{"compound": "Ta4Hf3C5", "space_group": "No. 2", "system": "neutral C vacancy (VC), C-rich growth conditions", "method": "ML-r²SCAN", "E_form [eV]": 2.43}
{"compound": "CuAgZn2", "space_group": "I-4m2", "system": "neutral Ag vacancy, Ag-rich", "method": "ML-r²SCAN", "E_form [eV]": 0.55}
{"compound": "UMgSr2O6", "space_group": "No. 225", "system": "neutral U vacancy (VU), U-rich growth conditions", "method": "ML-r²SCAN", "E_form [eV]": 15.91}
{"compound": "BP3N6", "space_group": "No. 1", "system": "neutral N vacancy (VN), N-rich growth conditions", "method": "ML-r²SCAN", "E_form [eV]": 3.01}
{"compound": "GaPt2Mg2", "space_group": "No. 15", "system": "neutral Mg vacancy (VMg), Mg-rich growth conditions", "method": "ML-r²SCAN", "E_form [eV]": 2.12}
{"compound": "PtRhV2", "space_group": "No. 123", "system": "neutral Rh vacancy (Vac_{Rh}), Rh-rich growth conditions", "method": "ML-r²SCAN", "E_form [eV]": 3.14}
{"compound": "diiron phosphide (Fe2P)", "space_group": "No. 62", "system": "neutral Fe vacancy (VFe), Fe-rich growth conditions", "method": "ML-r²SCAN", "E_form [eV]": 0.66}
{"compound": "Mg2Al2Sr3", "space_group": "No. 71", "system": "neutral Mg vacancy (VMg), Mg-rich growth conditions", "method": "ML-r²SCAN", "E_form [eV]": 0.89}
{"compound": "PtTa2", "space_group": "No. 140", "system": "neutral Pt vacancy (VPt), Pt-rich growth conditions", "method": "ML-r²SCAN", "E_form [eV]": 3.71}
{"compound": "CaMnPt2S6", "space_group": "C2/m", "system": "neutral S vacancy, S-rich", "method": "ML-r²SCAN", "E_form [eV]": 1.65}
{"compound": "V6Zn2Cd6O17", "space_group": "Immm", "system": "neutral O vacancy, O-rich", "method": "ML-r2SCAN+U", "E_form [eV]": 4.19}
{"compound": "Sn2RhFeY", "space_group": "No. 129", "system": "neutral Sn vacancy (VSn), Sn-rich growth conditions", "method": "ML-r²SCAN", "E_form [eV]": 1.78}
{"compound": "CaMgGe", "space_group": "P4/nmm", "system": "neutral Ca vacancy, Ca-rich", "method": "ML-r²SCAN", "E_form [eV]": 2.39}
{"compound": "uranium trioxide (UO3)", "space_group": "No. 62", "system": "neutral O vacancy (VO), O-rich growth conditions", "method": "ML-r²SCAN", "E_form [eV]": 3.22}
{"compound": "Mo4VTa3", "space_group": "No. 123", "system": "neutral vanadium vacancy (Vac_{V}), V-rich growth conditions", "method": "ML-r²SCAN", "E_form [eV]": 3.49}
{"compound": "potassium dihydrogen phosphate (KH2PO4)", "space_group": "No. 43", "system": "neutral O vacancy (VO), O-rich growth conditions", "method": "ML-r2SCAN+U", "E_form [eV]": 3.85}
{"compound": "Er3Sb5O12", "space_group": "No. 217", "system": "neutral O vacancy (VO), O-rich growth conditions", "method": "ML-r²SCAN", "E_form [eV]": 4.00}
{"compound": "Sr3Si9N36C", "space_group": "No. 160", "system": "neutral Si vacancy (VSi), Si-rich growth conditions", "method": "ML-r²SCAN", "E_form [eV]": 7.90}
{"compound": "HgMgS2", "space_group": "No. 160", "system": "neutral S vacancy (VS), S-rich growth conditions", "method": "ML-r²SCAN", "E_form [eV]": 1.75}
{"compound": "MnAg2GeO4", "space_group": "No. 31", "system": "neutral O vacancy (VO), O-rich growth conditions", "method": "ML-r2SCAN+U", "E_form [eV]": 3.05}
{"compound": "In4AsP3", "space_group": "No. 38", "system": "neutral As vacancy (VAs), As-rich growth conditions", "method": "ML-r2SCAN+rVV10", "E_form [eV]": 2.93}
{"compound": "Pd7Th4P6", "space_group": "No. 229", "system": "neutral P vacancy (VP), P-rich growth conditions", "method": "ML-r2SCAN+rVV10", "E_form [eV]": 2.03}
{"compound": "V6CTe2", "space_group": "No. 12", "system": "neutral C vacancy (Vac_{C}), C-rich growth conditions", "method": "ML-r²SCAN", "E_form [eV]": 2.10}
{"compound": "Nb2TiO6", "space_group": "No. 136", "system": "neutral O vacancy (VO), O-rich growth conditions", "method": "ML-r²SCAN", "E_form [eV]": 5.91}
{"compound": "SiAl4Se8", "space_group": "No. 216", "system": "neutral Si vacancy (VSi), Si-rich growth conditions", "method": "ML-r2SCAN+rVV10", "E_form [eV]": 2.37}
{"compound": "SnBeLi2Se4", "space_group": "No. 82", "system": "neutral Sn vacancy (VSn), Sn-rich growth conditions", "method": "ML-r2SCAN+rVV10", "E_form [eV]": 3.66}
{"compound": "MgLi2Rh", "space_group": "Fm-3m", "system": "neutral Mg vacancy, Mg-rich", "method": "ML-r²SCAN", "E_form [eV]": 1.53}
{"compound": "Ta3V6Cr8N4", "space_group": "P-31m", "system": "neutral N vacancy, N-rich", "method": "ML-r²SCAN", "E_form [eV]": 3.65}
{"compound": "In4GeSe4", "space_group": "No. 205", "system": "neutral Se vacancy (VSe), Se-rich growth conditions", "method": "ML-r²SCAN", "E_form [eV]": 2.31}
{"compound": "CdZn2SeS6", "space_group": "No. 52", "system": "neutral Se vacancy (VSe), Se-rich growth conditions", "method": "ML-r²SCAN", "E_form [eV]": 1.36}
{"compound": "LuIr2Zn", "space_group": "Fm-3m", "system": "neutral Ir vacancy, Ir-rich", "method": "ML-r²SCAN", "E_form [eV]": 0.39}
{"compound": "Zn4CAs2O7·2H2O", "space_group": "No. 81", "system": "neutral As vacancy (VAs), As-rich growth conditions", "method": "ML-r2SCAN+rVV10", "E_form [eV]": 4.57}